Estimates from a network trained on simulations for materials that may not exist:

[ML-r2SCAN+rVV10] amorphous Ba–Y–Si–O–N (35.3 at.% Ba, 12.9 at.% Y, 1.5 at.% Si, 35.7 at.% O and 14.6 at.% N) (remark: a learned potential made the glass): formation energy = -2.41 eV/atom
[ML-HSE06 + spin-orbit coupling] In0.25Ga0.75As0.3125Sb0.6875–GaSb heterointerface, strained to InAs (001) (remark: this method failed a lab check): hole barrier from the first layer into the second = -0.11 eV
[ML-HSE06 + spin-orbit coupling] InxGa1−xAs (x = 0.75)–Al0.25Ga0.75As0.125Sb0.875 heterointerface, strained to InP (001) (remark: this method failed a lab check): electron barrier from the first layer into the second = 1.05 eV
[ML-r2SCAN, quasi-harmonic to first order] CoK2Si3N5 (space group No. 1): mean linear thermal expansion at 300 K by r2SCAN = 8.1 10⁻⁶/K
[ML-r²SCAN] ordered SnTe0.5Se1.5(001) surface (space group No. 6): surface energy = 0.09 J/m²
[ML-r²SCAN] SrRh2ThO6 (space group I4/mmm): electronic permittivity by r2SCAN = 8.4
[ML-r2SCAN with HSE06 band edges] HfO2 (hafnium(IV) oxide) (space group No. 136), vanadium on the Hf site (remark: further charges may be stable): transition level above valence band (0/-1) = 2.59 eV
[ML-r2SCAN+rVV10 with HSE06 band edges] RbBr(110) on a PbSe(100) substrate: valence offset (film less substrate) = -2.70 eV
[ML-r²SCAN] aluminum containing dissolved sulfur at 400 kelvin: free energy of segregation to grain boundaries = -1.10 eV
[ML-r²SCAN] aluminum containing dissolved lithium at 850 kelvin: free energy of segregation to grain boundaries = -0.20 eV
[ML-r2SCAN+rVV10] amorphous Si50Zn21Ca18P11 oxide (remark: a learned potential made the glass): density = 2.97 g/cm³
[ML-HSE] YLa2Sb3 (space group No. 71): estimated band gap = 0.00 eV
[ML-r²SCAN] film of RuSb on Cd2SeTe(001): interface energy = 0.69 J/m²
[ML-r2SCAN+rVV10] La4CaP5 (space group No. 71): formation energy = -1.62 eV per atom
[ML-r²SCAN] MnNb4B(001) surface (space group No. 124): surface energy = 2.59 J/m²
[ML-r²SCAN] AlTiNbO6 (space group Pc): estimated band gap = 2.80 eV
[ML-r2SCAN+rVV10 with HSE06 band edges] ScF3(110) on a CaTa4O11(11-20) substrate: valence offset (film less substrate) = -2.71 eV
[ML-r²SCAN] amorphous In56Ga24Sn16Hf4 oxide (remark: a learned potential made the glass): static dielectric constant = 15.2
[ML-r²SCAN] amorphous GeTeS (atomic ratio Ge:Te:S = 27:52:21) (remark: a learned potential made the glass): static dielectric constant = 18.5
[ML-r2SCAN with HSE06 band edges] YOBr (yttrium oxide bromide) (space group No. 14), Na_Y, optimal growth conditions for forming the defect (remark: further charges may be stable): formation energy with Fermi level in mid gap = 0.64 eV
[ML-r²SCAN] copper containing dissolved mercury at 700 kelvin: free energy of segregation to grain boundaries = -0.52 eV
[ML-r2SCAN+rVV10] Be3BPON4 (space group No. 14), 300 K: isotopically pure lattice thermal conductivity = 128 W/(m K)
[ML-HSE] Tm2O2CN2(01-13) surface (space group No. 164), from the bulk band edges (remark: 4f levels left out): ionization potential = 6.55 eV
[ML-r2SCAN with HSE06 band edges] film of PdCu3 on Ge(111) (remark: this method failed a lab check): electron barrier = 0.64 eV